Estimated by a model fitted to DFT

| Compound | Theory | Separation work [J/m²] |
|---|---|---|
| Ag₃Sn(001) grown on Pd₃S(111) | estimated r2SCAN+rVV10 | 2.44 |
| IrGe₄(0001) grown on CoGe₂(110) | estimated r2SCAN+rVV10 | 2.67 |
| RuO₂(101) grown on TiH₂(101) | estimated r2SCAN+rVV10 | 4.28 |
| P4132 Ta3Al2C(110) on Pm-3n Mo3Si(110) | estimated r2SCAN+rVV10 | 5.38 |